# Machine-learning estimates

Task: estimate the ML-r²SCAN result for the Ba-Au-Al-Bi compound BaAuAl2Bi in I4mm.
Answer: E-modulus 67 GPa